Values estimated by a neural network for materials that may not exist:

Ti3InN(110) [Pm-3m]/RbHgF3(110) [Pm-3m] stack
functional: ML-r2SCAN+rVV10 with HSE06 band edges
remark: this method failed a lab check
electron barrier: -0.02 eV

Ni3S2(10-11) [R32]/CrN(100) [Fm-3m] stack
functional: ML-r2SCAN+rVV10 with HSE06 band edges
remark: this method failed a lab check
electron barrier: 0.61 eV